Estimated by a model fitted to DFT

2H-WS$_{2}$ [P6$_{3}$/mmc], (Mn$_{\mathrm{W}}$ + Se$_{\mathrm{S}}$) complex / estimated HSE06 / binding energy for E$_{F}$ = E$_{v}$ + E$_{g}$/2 (isolated defects minus complex) -0.01 eV
hafnon (HfSiO$_{4}$), (Cu$_{\mathrm{Si}}$ + Ge$_{\mathrm{Si}}$) complex / ML-HSE06 (remark: shallow levels aren't counted) / (-/2-) defect level above the top of the valence band 2.29 eV
HfO2 [Pca21], La on Hf's site next to S on O's site / ML-HSE06 / binding energy for La$_{\mathrm{Hf}}^{-}$ + S$_{\mathrm{O}}^{6+}$ -> (La$_{\mathrm{Hf}}$-S$_{\mathrm{O}}$)$^{5+}$ (isolated defects minus complex) 1.6 eV
anatase (TiO$_{2}$), (F$_{\mathrm{O}}$ + Mg$_{\mathrm{Ti}}$) complex / ML-predicted HSE06 / binding energy for n-type limit, E$_{F}$ = E$_{c}$ (isolated defects minus complex) 0.39 eV
zinc-blende GaAs [F-43m], Ba on Ga's site next to Mo on Ga's site / estimated HSE06 (remark: shallow levels aren't counted) / (0/-) defect level above the top of the valence band 1.03 eV
beta-Si3N4 [P63/m], Ge on Si's site next to interstitial vanadium (V, which isn't a vacancy) / ML-predicted HSE06 (remark: shallow levels aren't counted) / (+/0) defect level above the top of the valence band 2.97 eV
GaSb [F-43m], Ca migration by the vacancy mechanism, zinc-blende, on Ga's site, paired with a vacancy of Ga, charge -4 / ML-predicted r2SCAN / migration barrier 2.3 eV
diamond-cubic Si, vacancy-mediated vanadium diffusion on the Si sublattice, 1- charge state / ML-HSE06 / migration barrier 1.75 eV
2H-WSe2 [P63/mmc], Mo on W's site next to Sr on W's site / estimated HSE06 / binding energy for n-type limit, E$_{F}$ = E$_{c}$ (isolated defects minus complex) -0.11 eV
4H-SiC [P6$_{3}$mc], Te-for-Si substitution next to a vanadium-for-Si substitution / surrogate HSE06 (remark: shallow levels aren't counted) / (3+/2+) defect level below the bottom of the conduction band 2.97 eV
α-Al2O3 [R-3c], vacancy of Al next to a vacancy of Al / ML-predicted HSE06 / binding energy for Vac$_{\mathrm{Al}}^{3-}$ + Vac$_{\mathrm{Al}}^{3-}$ -> (Vac$_{\mathrm{Al}}$-Vac$_{\mathrm{Al}}$)$^{6-}$ (isolated defects minus complex) -2.18 eV
bixbyite Y$_{2}$O$_{3}$, diffusion of the W$_{\mathrm{Y}}$-Vac$_{\mathrm{Y}}$ complex, neutral charge state / ML-r2SCAN / migration barrier 3.4 eV
monoclinic ZrO$_{2}$, Cr hopping between interstitial positions, 1+ charge state / ML-predicted HSE06 / migration barrier 2.69 eV
2H-MoS$_{2}$ [P6$_{3}$/mmc], (In$_{\mathrm{Mo}}$ + Nb$_{\mathrm{Mo}}$) complex / estimated HSE06 / binding energy for In$_{\mathrm{Mo}}^{2-}$ + Nb$_{\mathrm{Mo}}^{-}$ -> (In$_{\mathrm{Mo}}$-Nb$_{\mathrm{Mo}}$)$^{3-}$ (isolated defects minus complex) -0.89 eV
monoclinic ordered Hf$_{0.5}$Zr$_{0.5}$O$_{2}$ [Pc], (Ca$_{\mathrm{Zr}}$ + N$_{\mathrm{O}}$) complex, an ordered alloy / surrogate HSE06 (remark: shallow levels aren't counted) / (3+/2+) defect level above the top of the valence band 1.41 eV
bixbyite In$_{2}$O$_{3}$, (P$_{\mathrm{O}}$ + O$_{\mathrm{i}}$) complex / estimated HSE06 (remark: shallow levels aren't counted) / (3+/+) defect level above the top of the valence band 1.93 eV